Estimates for ideal, clean interfaces

ML-predicted r²SCAN+rVV10 run on Fm-3m HoTe(100) on P42/mnm ZnF2(100) (remark: this method failed a lab check: work of separation) finished: W_sep = 1.21 J m⁻²
ML-predicted r²SCAN+rVV10 run on hexagonal NiAs(10-11) grown on cubic NiMnSb(111) finished: W_sep = 3.12 J m⁻²
ML-predicted r²SCAN+rVV10 run on tetragonal Sm2O2Te(103) grown on tetragonal AgAlSe2(101) finished: W_sep = 0.81 J m⁻²
ML-predicted r²SCAN+rVV10 run on orthorhombic ZrGe2(021) grown on fcc Co(100) finished: W_sep = 3.03 J m⁻²
ML-predicted r²SCAN+rVV10 run on cubic NdB6(111) grown on trigonal SnSe2(0001) (remark: this method failed a lab check: work of separation) finished: W_sep = 0.65 J m⁻²
ML-predicted r²SCAN+rVV10 run on orthorhombic V2MoO8(010) grown on cubic GaAs(110) finished: W_sep = 0.96 J m⁻²
ML-predicted r²SCAN+rVV10 run on Fd-3m LuIr2(110) on Fd-3m ZrW2(110) finished: W_sep = 6.21 J m⁻²
ML-predicted r²SCAN+rVV10 run on cubic LaNi2(110) grown on tetragonal CaHCl(001) (remark: this method failed a lab check: work of separation) finished: W_sep = 0.3 J m⁻²
ML-predicted r²SCAN+rVV10 run on cubic SrHg(100) grown on anti-ThCr2Si2-type Gd2BiO2(101) finished: W_sep = 1.58 J m⁻²
ML-predicted r²SCAN+rVV10 run on orthorhombic LaRh(001) grown on orthorhombic Cu2GeTe3(121) finished: W_sep = 2.25 J m⁻²
ML-predicted r²SCAN+rVV10 run on Pt(001) coating on C40-structured VSi2(0001) (remark: this method has passed no lab check, and failed one on pairs that react) finished: W_sep = 5.04 J m⁻²
ML-predicted r²SCAN+rVV10 run on fcc Rh(100) grown on β-BeO2H2(011) (remark: this method failed a lab check: work of separation) finished: W_sep = 0.71 J m⁻²
ML-predicted r²SCAN+rVV10 run on orthorhombic TiGe2(010) grown on body-centered tetragonal In(101) finished: W_sep = 1.38 J m⁻²
ML-predicted r²SCAN+rVV10 run on cubic YMg(100) grown on scheelite-type CaZnF4(001) (remark: this method failed a lab check: work of separation) finished: W_sep = 2.19 J m⁻²
ML-predicted r²SCAN+rVV10 run on R-3m RbDyO2(10-14) on Immm RbO(011) finished: W_sep = 0.36 J m⁻²
ML-predicted r²SCAN+rVV10 run on P63/mcm Hf5Si3(0001) on Fm-3m SnTe(111) (remark: this method failed a lab check: work of separation) finished: W_sep = 2.49 J m⁻²
ML-predicted r²SCAN+rVV10 run on Pm-3m NdCd(110) on Pnma YAlO3(001) (remark: this method failed a lab check: work of separation) finished: W_sep = 1.85 J m⁻²
ML-predicted r²SCAN+rVV10 run on cubic Mo3Ge(100) grown on tetragonal Hf3Te2(001) finished: W_sep = 1.3 J m⁻²
ML-predicted r²SCAN+rVV10 run on cubic CsCl(100) grown on monoclinic BiVO4(010) finished: W_sep = 0.22 J m⁻²
ML-predicted r²SCAN+rVV10 run on C15 YRh2(110) grown on tetragonal CuInS2(110) (remark: this method failed a lab check: work of separation) finished: W_sep = 2.43 J m⁻²
ML-predicted r²SCAN+rVV10 run on Fm-3m CaSe(100) on Fm-3m SrO(100) finished: W_sep = 0.5 J m⁻²
ML-predicted r²SCAN+rVV10 run on hexagonal Hf(10-11) grown on monoclinic PbTi3O7(001) (remark: this method failed a lab check: work of separation) finished: W_sep = 3.14 J m⁻²
ML-predicted r²SCAN+rVV10 run on orthorhombic Cr3C2(100) grown on cubic ScF3(100) (remark: this method failed a lab check: work of separation) finished: W_sep = 0.91 J m⁻²
ML-predicted r²SCAN+rVV10 run on I4/mmm Pt2Si(100) on R-3m RbLuS2(10-14) (remark: this method failed a lab check: work of separation) finished: W_sep = 0.94 J m⁻²
ML-predicted r²SCAN+rVV10 run on cubic SrTiO3(110) grown on cubic Li3Sb(110) finished: W_sep = 1.26 J m⁻²
ML-predicted r²SCAN+rVV10 run on CsCl-type SmRh(110) grown on tetragonal AlInAs2(001) [zincblende (100)] (remark: this method failed a lab check: work of separation) finished: W_sep = 1.83 J m⁻²
ML-predicted r²SCAN+rVV10 run on C15 YRh2(111) grown on hexagonal BaAgP(0001) (remark: this method failed a lab check: work of separation) finished: W_sep = 1.49 J m⁻²
ML-predicted r²SCAN+rVV10 run on Rh(111) coating on N-terminated antiperovskite-structured Ti3AlN(001) (remark: this method has passed no lab check, and failed one on pairs that react) finished: W_sep = 4.5 J m⁻²
ML-predicted r²SCAN+rVV10 run on Cr(110) coating on rutile-structured RuO2(101) (remark: this method has passed no lab check, and failed one on pairs that react) finished: W_sep = 4.46 J m⁻²
ML-predicted r²SCAN+rVV10 run on C15 NdMg2(111) grown on orthorhombic RbO(001) (remark: this method failed a lab check: work of separation) finished: W_sep = 0.27 J m⁻²
ML-predicted r²SCAN+rVV10 run on hcp Os(0001) grown on hexagonal AlN(0001)A (remark: this method failed a lab check: work of separation) finished: W_sep = 3.14 J m⁻²
ML-predicted r²SCAN+rVV10 run on rhombohedral NiS(02-21) grown on bcc Cr(110) finished: W_sep = 3.64 J m⁻²